Neural-network predictions for possibly hypothetical materials (not calculations)

compound  space group  method  permittivity at 633 nm (ε1)
trigonal Co2Dy9As3  No. 164  ML-r²SCAN  2.6